Surrogate-model predictions

formula; symmetry; case; theory; remark; result
InGaZnO4; P2/m; Re_Zn–Ti_In, ordered arrangement of the alloy atoms; ML-HSE06; shallow levels aren't counted; E(3+/4+) - E_VBM 1.47 eV
monoclinic HfO2; P21/c; C on Hf's site next to interstitial vanadium (V, which isn't a vacancy); ML-HSE06; -; complex binding energy (C_Hf′′′′ + vanadium_i^× ⇌ (C_Hf-vanadium_i)′′′′, positive means attraction) 3.05 eV
diamond cubic Si; -; Cd_Si–Zn_Si; ML-estimated HSE06; shallow levels aren't counted; E(0/+) - E_VBM 0.05 eV
zincite (ZnO); -; As_O–Sr_Zn; surrogate HSE06; -; complex binding energy (neutral pair from neutral constituents, positive means attraction) -0.02 eV
2H-WS2; P63/mmc; As on S's site next to Hf on W's site; ML-estimated HSE06; shallow levels aren't counted; E(2-/-) - E_VBM 0.91 eV
argutite (GeO2); -; As_O–Cu_Ge; ML-predicted HSE06; -; complex binding energy (neutral pair from neutral constituents, positive means attraction) 4.25 eV
HfSiO4; I41/amd; Cu on Hf's site next to Na on Si's site; ML-predicted HSE06; -; complex binding energy (Cu_Hf′′′ + Na_Si′′′ ⇌ (Cu_Hf-Na_Si)′′′′′′, positive means attraction) -1.93 eV
bixbyite In2O3; Ia-3; Ge_In–Ge_In; surrogate HSE06; -; complex binding energy (Ge_In^• + Ge_In^• ⇌ (Ge_In-Ge_In)^••, positive means attraction) -0.3 eV
4H-SiC; -; Cu_i–O_i; ML-predicted HSE06; -; complex binding energy (Cu_i^• + O_i^× ⇌ (Cu_i-O_i)^•, positive means attraction) 0.85 eV
wurtzite GaN; -; Ta_Ga–Ga_i; ML-predicted HSE06; -; complex binding energy (EF at the CBM, positive means attraction) 1.55 eV
zinc-blende Si0.5Ge0.5; -; O_Ge–P_Ge, ordered arrangement of the alloy atoms; estimated HSE06; shallow levels aren't counted; E(+/2+) - E_VBM 0 eV
orthorhombic YF3; -; Au interstitial migration, singly positive; surrogate HSE06; -; migration barrier 1.24 eV